ML-DFT-HSE06 predicts that a tin-on-gallium substitution in tetragonal AgCuInGaTe4 in I-4 (remark: further charges may be stable) has a (+1/0) CTL above the VBM of 0.79 eV.

ML-DD-RSH-CAM predicts that interstitial Li in K3Li3B2As2P2 in Pc (remark: further charges may be stable) has a (+1/0) CTL above the VBM of 2.69 eV.

ML-DFT-HSE06 predicts that an antimony-on-tin substitution in orthorhombic ordered Sn0.875Ge0.125O2 in Immm (remark: further charges may be stable) has a (+1/0) CTL above the VBM of 2.88 eV.

ML-r²SCAN with HSE06 band edges predicts that a carbon-on-oxygen substitution in cubic HfV2O7 in Pa-3 (remark: further charges may be stable) has a (+1/0) CTL above the VBM of 3.22 eV.

ML-r²SCAN+rVV10 with HSE06 band edges gives a cobalt-on-germanium substitution in monoclinic GeS2 in P21/c (remark: further charges may be stable) a (+1/0) CTL above the VBM of 0.53 eV.

ML-r²SCAN+rVV10 with HSE06 band edges predicts that an indium-on-mercury substitution in trigonal ordered Hg0.5Cd0.5Te in P3m1 (remark: further charges may be stable) has a (+1/0) CTL above the VBM of 0.60 eV.

ML-r²SCAN with HSE06 band edges gives Nb on Al's site in Li4Al3Ge3Nb5O25 in P1 (remark: further charges may be stable) a (+1/0) CTL above the VBM of 4.07 eV.

ML-DFT-HSE06 predicts that Nb on V's site in Ag2VO2(NbO4) in P-1 (remark: further charges may be stable) has a (+1/0) CTL above the VBM of 0.45 eV.

ML-r²SCAN+rVV10 with HSE06 band edges gives a strontium self-interstitial in hexagonal Sr7Mg16CdP16 in P-6 (remark: further charges may be stable) a (+1/0) CTL above the VBM of 1.91 eV.

ML-r²SCAN with HSE06 band edges predicts that antisite selenium on the bismuth sublattice in tetragonal In9Ag4Bi3As8Se8 in P-4m2 (remark: further charges may be stable) has a (+1/0) CTL above the VBM of 0.35 eV.

ML-r²SCAN with HSE06 band edges gives a silicon-on-aluminum substitution in tetragonal ordered Ga0.75Al0.25P in I-42m (remark: further charges may be stable) a (+1/0) CTL above the VBM of 2.24 eV.

ML-DD-RSH-CAM predicts that a missing oxygen atom in cubic Sr3Ni3Te2O12 in Ia-3d (remark: further charges may be stable) has a (+1/0) CTL above the VBM of 2.96 eV.